ML estimates for known or invented materials (not first-principles results):

Calculations on V3Sc5 in Cmmm with ML-r²SCAN yield a bulk modulus B0 of 66 GPa.